Surrogate-model predictions for known or invented materials.

Within ML-DFT-r2SCAN, Ag5Ge2Rh12Sn9Sr2 in R3m, no. 160 is found to have a Debye characteristic temperature of 276 K.
Within ML-DFT-r2SCAN, AlIr2Zr2 in Immm, no. 71 is found to have a Debye characteristic temperature of 278 K.